Surrogate-model predictions

{"compound": "P6_3/mmc Ti2InN(10-10) covered by R-3m PtCoO2(01-12)", "method": "ML-predicted r²SCAN+rVV10", "work of separation per unit area [J/m²]": 2.3}
{"compound": "P6_3/mmc SrAgP(10-12) covered by P-6m2 TaN(10-10)", "method": "ML-predicted r²SCAN+rVV10", "remark": "this method failed a lab check: work of separation", "work of separation per unit area [J/m²]": 1.3}
{"compound": "F-43m BN(110) covered by Pm-3m PrHg(110)", "method": "ML-predicted r²SCAN+rVV10", "remark": "this method failed a lab check: work of separation", "work of separation per unit area [J/m²]": 1.1}
{"compound": "film of Fe(110) on bixbyite-type Y2O3(110)", "method": "ML-predicted r²SCAN+rVV10", "remark": "this method failed a lab check: a work of adhesion's change between two substrates", "interface separation energy [J/m²]": 1.2}
{"compound": "C2/c BiVO4(110) covered by Pm-3n V3Sb(100)", "method": "ML-predicted r²SCAN+rVV10", "remark": "this method failed a lab check: work of separation", "work of separation per unit area [J/m²]": 2.1}
{"compound": "P-62m NaO(10-10) covered by P4_2/mnm CrO2(100)", "method": "ML-predicted r²SCAN+rVV10", "remark": "this method failed a lab check: work of separation", "work of separation per unit area [J/m²]": 1.8}
{"compound": "Cmcm Ta3N5(023) covered by F-43m TmNiSb(110)", "method": "ML-predicted r²SCAN+rVV10", "work of separation per unit area [J/m²]": 1.8}
{"compound": "I222 Ag2BaSnS4(010) covered by I4/mmm Ba2HfS4(110)", "method": "ML-predicted r²SCAN+rVV10", "work of separation per unit area [J/m²]": 0.7}